These calculated values have been blurred a little, so none is exact

compound; symmetry; case; method; remark; migration barrier (in all three dimensions) [eV]
ZnS; F-43m; Ru migration by the interstitial mechanism, zinc-blende, charge +2; approximate r2SCAN; "If the spin changes on the way, to 2 unpaired electrons, the barrier in r2SCAN in the smaller cell could be as low as 1.80 eV; If the spin changes on the way, to 4 unpaired electrons, the barrier in r2SCAN could be as low as 1.71 eV; If the spin changes on the way, to 4 unpaired electrons, the barrier in HSE06 could be as low as 1.87 eV"; 1.69